Approximate values from a learned model

ML-r2SCAN meta-GGA run on Ru2Si3 (space group P-4c2) finished: frequency of the highest polar LO mode = 496 1/cm
ML-r2SCAN and r2SCAN+rVV10 run on Rb2PrCl5 (space group Pnma, No. 62) finished: frequency of the highest polar LO mode = 258 1/cm
ML-r2SCAN and r2SCAN+rVV10 run on La9Sc3Bi4Se24 (space group P2_1/m, No. 11) finished: frequency of the highest polar LO mode = 267 1/cm
ML-r2SCAN and r2SCAN+rVV10 run on C4H4AgF4P2NbO (space group Cmce, No. 64) finished: frequency of the highest polar LO mode = 2871 1/cm
ML-r2SCAN and r2SCAN+rVV10 run on Cs3Tb2Cl9 (space group P-3m1) finished: frequency of the highest polar LO mode = 305 1/cm
ML-r2SCAN+rVV10 and r2SCAN run on RbDySiSe4 (space group P2_12_12_1, No. 19) finished: frequency of the highest polar LO mode = 468 1/cm
ML-r2SCAN+U and HSE06 run on Ba5FeTi6O18 (space group P-1, No. 2) finished: frequency of the highest polar LO mode = 801 1/cm
ML-PBEsol+U run on CrZnF5 (space group P-1, No. 2) finished: frequency of the highest polar LO mode = 688 1/cm
ML-r2SCAN+rVV10 and r2SCAN run on Ra2LaAlS5 (space group Cmc2_1, No. 36) finished: frequency of the highest polar LO mode = 488 1/cm
ML-r2SCAN+rVV10 and r2SCAN run on Rb2(OH)Cl (space group P21/m) finished: frequency of the highest polar LO mode = 3554 1/cm
ML-r2SCAN+rVV10 and r2SCAN run on CsHgCl3 (space group P3_121, No. 152) finished: frequency of the highest polar LO mode = 301 1/cm
ML-r2SCAN meta-GGA run on SrV2Se6 (space group C2/c) finished: frequency of the highest polar LO mode = 378 1/cm
ML-r2SCAN and HSE06 run on ScRhPuO6 (space group P312, No. 149) finished: frequency of the highest polar LO mode = 699 1/cm
ML-r2SCAN meta-GGA run on Cs3VSO3 (space group R3c, No. 161) finished: frequency of the highest polar LO mode = 854 1/cm
ML-r2SCAN+rVV10 and r2SCAN run on KNaO (space group P4/nmm, No. 129) finished: frequency of the highest polar LO mode = 445 1/cm
ML-r2SCAN and r2SCAN+rVV10 run on Na2ZrSeS2 (space group C2/m, No. 12) finished: frequency of the highest polar LO mode = 342 1/cm
ML-r2SCAN meta-GGA run on MoAl2C3 (space group Cmc2_1, No. 36) finished: frequency of the highest polar LO mode = 919 1/cm
ML-r2SCAN+rVV10 and r2SCAN run on Fr2GeS3 (space group C2/m, No. 12) finished: frequency of the highest polar LO mode = 451 1/cm
ML-r2SCAN meta-GGA run on Zn2AlPN4 (space group I-4, No. 82) finished: frequency of the highest polar LO mode = 1008 1/cm
ML-r2SCAN meta-GGA run on Ra3GeO5 (space group P-43m, No. 215) finished: frequency of the highest polar LO mode = 727 1/cm
ML-r2SCAN and HSE06 run on Li3TbTe3 (space group R-3, No. 148) finished: frequency of the highest polar LO mode = 340 1/cm
ML-r2SCAN meta-GGA run on KAlSi3O8 (space group P-1, No. 2) finished: frequency of the highest polar LO mode = 1228 1/cm
ML-r2SCAN+rVV10 and r2SCAN run on K2(OH)Cl (space group P2_1/m, No. 11) finished: frequency of the highest polar LO mode = 3673 1/cm
ML-r2SCAN and HSE06 run on Rb4CdF6 (space group R-3c, No. 167) finished: frequency of the highest polar LO mode = 356 1/cm
ML-r2SCAN meta-GGA run on Gd2S3 (space group P-3m1, No. 164) finished: frequency of the highest polar LO mode = 318 1/cm
ML-r2SCAN and r2SCAN+rVV10 run on LiTlAgInS4 (space group I-4, No. 82) finished: frequency of the highest polar LO mode = 383 1/cm
ML-r2SCAN and r2SCAN+rVV10 run on CuPSe3F6 (space group C2/m, No. 12) finished: frequency of the highest polar LO mode = 913 1/cm
ML-r2SCAN and r2SCAN+rVV10 run on Ag2In2Te3S (space group C2, No. 5) finished: frequency of the highest polar LO mode = 308 1/cm
ML-r2SCAN meta-GGA run on Ba2CsInO4 (space group P2_1, No. 4) finished: frequency of the highest polar LO mode = 589 1/cm
ML-r2SCAN meta-GGA run on KZn2(BO3)Cl2 (space group R32, No. 155) finished: frequency of the highest polar LO mode = 1318 1/cm
ML-r2SCAN meta-GGA run on Cs4Cd2PbGe (space group Amm2) finished: frequency of the highest polar LO mode = 181 1/cm